Surrogate-model predictions

{"formula": "film of hexagonal Ti2GaC (0001) on hexagonal Pr (0001)", "xc": "ML-predicted r2SCAN+rVV10", "work of separation [J/m²]": 2.92}
{"formula": "film of rhombohedral Pt2Te3 (0001) on tetragonal RbN3 (112)", "xc": "ML-predicted r2SCAN+rVV10", "remark": "this method failed a lab check: work of separation", "work of separation [J/m²]": 0.22}